Values estimated by a neural network for possibly hypothetical materials

ML-HSE06 hybrid DFT run on Ge20.6Ca18.1Sc3.4O45.2N12.8 glass (remark: a learned potential made the glass) finished: predicted bandgap with tail states = 3.85 eV
an ML model of a dielectric-dependent hybrid with spin–orbit coupling run on PbTiO3/Pb0.5Ba0.5TiO3 heterostructure, pseudomorphic on NdGaO3(001) (remark: this method failed a lab check) finished: conduction-band offset (Ba0.5Pb0.5TiO3 minus PbTiO3) = -0.08 eV
an ML model of the study of a defect (r2SCAN, against HSE06's band edges) run on Ba5Ge2N6 in C2/c, Al on Ge's site (remark: further charges may be stable) finished: E_f(defect) at EF = (EV + EC)/2 for the most favorable chemical potentials = 0.67 eV
an ML model of the study of adsorption in HSE06 (starting from r2SCAN's structures) run on Y3Sb2Cu3(0001) surface in P63/mcm finished: HSE06 adsorption energy of OH = -2.38 eV